Estimates for ideal, clean interfaces

surrogate r²SCAN+rVV10 run on tetragonal Ca₂ZnN₂ (001) on a tetragonal CaMoO₄ (001) substrate finished: ideal work of separation = 0.96 J m⁻²
surrogate r²SCAN+rVV10 run on C15 NdPt₂ (111) on a tetragonal MoO₂ (101) substrate finished: ideal work of separation = 3.36 J m⁻²